Estimated by a model fitted to DFT

- Pm-3m HoMg(100) on R-3m RbLaO2(0001): ML-estimated r2SCAN+rVV10 (remark: this method failed a lab check: work of separation) ideal work of separation (W_sep) 0.18 J m⁻²
- Hf(0001)/MgTiO3(10−14) interface: ML-estimated r2SCAN+rVV10 (remark: this method failed a lab check: a work of adhesion's change between two substrates) separation work 2.16 J m⁻²
- W(110) [Im-3m]/rhombohedral LiCoO2(10-14) interface: ML-estimated r2SCAN+rVV10 (remark: this method failed a lab check: work of separation) ideal work of separation (W_sep) 2.67 J m⁻²
- rhombohedral PtTe(0001)/orthorhombic LaRh(001) interface: ML-estimated r2SCAN+rVV10 ideal work of separation (W_sep) 1.67 J m⁻²
- cubic MgPd(100)/hexagonal Ru(0001) interface: ML-estimated r2SCAN+rVV10 ideal work of separation (W_sep) 3.45 J m⁻²
- rhombohedral KLaS2(10-11)/rhombohedral Bi4Te3(10-14) interface: ML-estimated r2SCAN+rVV10 ideal work of separation (W_sep) 0.48 J m⁻²
- Al3Sc(111)/IrO2(101) interface: ML-estimated r2SCAN+rVV10 (remark: this method has passed no lab check, and failed one on pairs that react) separation work 4.79 J m⁻²
- Pbca ZnAs(001) on R-3m KLaO2(10-14): ML-estimated r2SCAN+rVV10 ideal work of separation (W_sep) 0.62 J m⁻²
- orthorhombic PdSi(111)/rhombohedral PtTe(0001) interface: ML-estimated r2SCAN+rVV10 ideal work of separation (W_sep) 1.11 J m⁻²
- cubic Cs(110)/monoclinic BaBiO3(010) interface: ML-estimated r2SCAN+rVV10 (remark: this method failed a lab check: work of separation) ideal work of separation (W_sep) 1.1 J m⁻²
- cubic VRh3(110)/hexagonal TlInS2(0001) interface: ML-estimated r2SCAN+rVV10 (remark: this method failed a lab check: work of separation) ideal work of separation (W_sep) 1.85 J m⁻²
- tetragonal LaCuOS(102)/cubic Si(100) interface: ML-estimated r2SCAN+rVV10 ideal work of separation (W_sep) 1.72 J m⁻²
- orthorhombic Co2Si(001)/cubic Mo3Ge(100) interface: ML-estimated r2SCAN+rVV10 ideal work of separation (W_sep) 4.61 J m⁻²
- tetragonal PbTiO3(100)/rhombohedral KLaO2(0001) interface: ML-estimated r2SCAN+rVV10 ideal work of separation (W_sep) 0.46 J m⁻²
- Pm-3n Mo3Si(100) on P213 CoSi(100): ML-estimated r2SCAN+rVV10 ideal work of separation (W_sep) 3.75 J m⁻²
- tetragonal Nb5Ge3(110)/hexagonal Mg(10-11) interface: ML-estimated r2SCAN+rVV10 ideal work of separation (W_sep) 2.24 J m⁻²
- cubic Ag(110)/rhombohedral Y6WO12(10-11) interface: ML-estimated r2SCAN+rVV10 (remark: this method failed a lab check: work of separation) ideal work of separation (W_sep) 1.2 J m⁻²
- I-42d MgSiAs2(110) on I4/mmm La2O2Te(102): ML-estimated r2SCAN+rVV10 ideal work of separation (W_sep) 0.85 J m⁻²
- tetragonal NiF2(100)/tetragonal CaO2(001) interface: ML-estimated r2SCAN+rVV10 ideal work of separation (W_sep) 0.6 J m⁻²
- R-3m Sr2NBr(0001) on R-3m NaTmS2(0001): ML-estimated r2SCAN+rVV10 ideal work of separation (W_sep) 0.3 J m⁻²
- In(101)/HfSi2(101) interface: ML-estimated r2SCAN+rVV10 (remark: this method has passed no lab check, and failed one on pairs that react) separation work 1.47 J m⁻²
- cubic KZnF3(110)/cubic Rb2Se(110) interface: ML-estimated r2SCAN+rVV10 ideal work of separation (W_sep) 0.75 J m⁻²
- Ni(111)/Ti-ended TiB2(0001) interface: ML-estimated r2SCAN+rVV10 (remark: this method has passed no lab check, and failed one on pairs that react) separation work 5.6 J m⁻²
- Cmcm ZrSi(010) on P4/mmm SrNb4O6(001): ML-estimated r2SCAN+rVV10 ideal work of separation (W_sep) 1.16 J m⁻²